A fitted model's guesses for known or invented materials (not calculations).

When the Sc<sub>6</sub>RuIn<sub>3</sub>(0 0 1) surface (#11) is calculated with ML-r2SCAN meta-GGA, the work function is 3.52 eV.
We ran ML-r2SCAN meta-GGA on Rb<sub>6</sub>Ba<sub>3</sub>TbH<sub>15</sub> (#14) and found that its static relative permittivity is 9.3.